Predictions of a model fitted to DFT for possibly hypothetical materials (not calculations):

When orthorhombic Te₃Y₄Zn (Cmcm) is calculated with ML-r²SCAN+rVV10, the plasma energy is 2.47 eV.
We ran ML-r²SCAN+rVV10 on the Nb₂B₃ (010)/As₂Te₃ (100) interface, coincidence cell 2 (remark: this method failed a lab check) and found that its ideal work of separation (W_sep) is 2.74 J m⁻².
We ran ML-DFT (r2SCAN) on GaCoGe (R-3m) and found that its plasma energy is 5.06 eV.
When monoclinic PtSiVZn (C2/m) is calculated with ML-DFT (r2SCAN), the E_f is -0.50 eV per atom.
When monoclinic PbS₄ThTl₂ (P2₁/m) is calculated with ML-HSEsol, the optical permittivity ε_opt is 7.55.
We ran ML-hybrid DFT (HSE06) on a phosphorus-on-strontium antisite in monoclinic Mg₂P₄Sr₃ (C2/m) (remark: further charges may be stable) and found that its (1-/0) CTL above the VBM is 0.46 eV.
We ran ML-DFT (r2SCAN) on the (021) surface of Sc39Al3In6Mo5 (Imm2) and found that its work function is 3.42 eV.
When a neutral O vacancy in HfGeO4 (I41/a) (O-rich) is calculated with ML-DFT (r2SCAN), the defect formation enthalpy ΔHf is 4.49 eV.
When monoclinic AsCrO₆Th (C2/m) is calculated with ML-hybrid DFT (HSE06), the optical permittivity ε_opt is 4.11.
When an isolated Si impurity in hexagonal hafnium (P6₃/mmc) is calculated with ML-DFT (r2SCAN), the solution energy relative to the elemental solute is -0.59 eV.
We ran ML-r²SCAN+U on a neutral germanium vacancy in triclinic Ca₃GeO₉Si₂ (P1̄) (Ge-rich) and found that its defect formation enthalpy ΔHf is 9.42 eV.
We ran ML-r²SCAN+U+rVV10 on V2O2(OH)3 (Cm) and found that its predicted band gap Eg is 1.03 eV.
We ran ML-RPBE on the (213̄0) surface of hexagonal CFe₄O (P6₃/mmc) and found that its N adsorption energy (RPBE) is -0.47 eV.
When tetragonal As₂Mn₂Y (P4/nmm) is calculated with ML-DFT (r2SCAN), the shear elastic modulus is 34.6 GPa.
We ran ML-r²SCAN+U on monoclinic F₃₄Fe₆MnSr₇ (C2/m) and found that its shear elastic modulus is 28.1 GPa.
We ran an ML model of a dielectric-dependent hybrid+SOC on Ca0.5Pb0.5HfO3/LaGa0.25Sc0.75O3 on Ca0.5Pb0.5HfO3(001) (remark: this method failed a lab check) and found that its barrier height for electrons going from Ca₀.₅Pb₀.₅HfO₃ to LaGa₀.₂₅Sc₀.₇₅O₃ is 0.92 eV.
We ran ML-r²SCAN+rVV10 with HSE06 band edges on the LiTaO₃ (112̄0)–Ir (001) interface and found that its Schottky barrier height for electrons is 1.94 eV.
When the BaTe₂ (112)/La₄Ti₃O₁₂ (0001) interface is calculated with ML-r²SCAN+rVV10 (remark: this method failed a lab check), the ideal work of separation (W_sep) is 0.88 J m⁻².
We ran ML-r²SCAN+rVV10 on the (10-1) surface of BiDySe3 (P21/m) (from the bulk band edges) (remark: 4f levels left out) and found that its VBM depth below vacuum is 5.67 eV.
When crystalline SbAl/amorphous ZrO₂ is calculated with ML-DFT (r2SCAN) (remark: a learned potential made the glass), the unrelaxed Wad is 2.01 J m⁻².
We ran ML-DFT (r2SCAN) on NaZr4Mo2Pd2N5 (R-3) and found that its predicted band gap Eg is 0.00 eV.
We ran ML-DFT (r2SCAN) on non-crystalline Ta₇₇B₁₃Si₁₀ (remark: a learned potential made the glass) and found that its density is 14.70 g/cm3.
We ran ML-HSE06+SOC on In0.0625Al0.1875Ga0.75As/In0.4375Al0.5625As on GaAs(001) (remark: this method failed a lab check) and found that its barrier height for holes going from In₀.₀₆₂₅Al₀.₁₈₇₅Ga₀.₇₅As to In₀.₄₃₇₅Al₀.₅₆₂₅As is 0.08 eV.
We ran ML-r²SCAN with hybrid band edges on amorphous Si0.8La0.2O1.16N0.5 on 4H-SiC (remark: a learned potential made the glass; this method failed a lab check) and found that its conduction band offset (Si₀.₈La₀.₂O₁.₁₆N₀.₅ relative to 4H-SiC) is 2.10 eV.
When orthorhombic BaLaN₃Si (Cmce) is calculated with ML-DFT (r2SCAN), the clamped-ion permittivity ε∞ computed with the r2SCAN functional is 6.15.
When cubic Bi₂Mn₆Ni₃O₂₁Ti (P4₃32) is calculated with ML-DFT (r2SCAN) (remark: without LO-TO splitting), the highest optical phonon frequency at Γ is 745 cm-1.
When 48.1SiO₂–15.4P₂O₅–28.4ZnO–8Ta₂O₅ glass (mol%) is calculated with ML-r²SCAN with HSE06's shift (remark: a learned potential made the glass; this method failed a lab check), the predicted E_Tauc is 5.46 eV.
When the (510) surface of tetragonal CuHf₃ (P4₂/n) is calculated with an ML model of the study of adsorption in HSE06+D4 (starting from r²SCAN's structures), the HSE06-D4 Ead of N is -3.52 eV.
We ran ML-DFT (r2SCAN) on amorphous Si60Al33Ta7 oxynitride with 12% N (remark: a learned potential made the glass) and found that its predicted Eg (with band tails) is 3.48 eV.
When the (01-13) surface of La4Y2Sn3Sb3 (P-3m1) is calculated with ML-DFT (r2SCAN), the work function is 3.64 eV.
We ran ML-DFT (r2SCAN) on the (110) surface of monoclinic AsFHfO₄ (C2/m) (from the bulk band edges) and found that its VBM depth below vacuum is 9.53 eV.
We ran ML-DFT (r2SCAN) on cubic B₄EuRu (Fm3̄m) and found that its E_f is -0.44 eV per atom.